Estimates from a network trained on simulations for real and hypothetical materials (not simulated directly)

Ba<sub>2</sub>HgO<sub>3</sub> (space group #15) was studied in ML-r²SCAN, where its formation energy per atom equals -2.09 eV/atom. Hf3O5 (space group P2/c) was studied in ML-r2SCAN+U, where its formation energy per atom equals -3.57 eV/atom. Within ML-r²SCAN, YSc<sub>4</sub>Cu<sub>5</sub> (space group #123) is found to have a formation energy per atom of -0.25 eV/atom. Ru<sub>3</sub>RhIn<sub>4</sub> (space group #10) was studied in ML-r²SCAN, where its formation energy per atom equals -0.12 eV/atom. Within ML-r²SCAN, YMn11P (space group Amm2) is found to have a formation energy per atom of -0.15 eV/atom. Within ML-r2SCAN+rVV10, LaMg<sub>2</sub>MnGaP<sub>4</sub> (space group #62) is found to have a formation energy per atom of -0.88 eV/atom. Within ML-r²SCAN, Sr<sub>2</sub>Sc<sub>3</sub>Zn<sub>8</sub>Pd<sub>5</sub>Pt (space group #63) is found to have a formation energy per atom of -0.63 eV/atom. Within ML-r²SCAN, Ca<sub>3</sub>MnN<sub>3</sub> (space group #63) is found to have a formation energy per atom of -1.04 eV/atom. Within ML-r2SCAN+rVV10, Zr3Co3CuSnAs2 (space group Imm2) is found to have a formation energy per atom of -0.65 eV/atom. Within ML-r2SCAN+rVV10, NiTi<sub>4</sub>Te<sub>8</sub> (space group #12) is found to have a formation energy per atom of -0.74 eV/atom. Within ML-r²SCAN, LiSmEu2O4 (space group Pnma) is found to have a formation energy per atom of -3.04 eV/atom. Mg<sub>9</sub>Zr<sub>9</sub>Sc<sub>7</sub>SbAu (space group #216) was studied in ML-r²SCAN, where its formation energy per atom equals -0.12 eV/atom.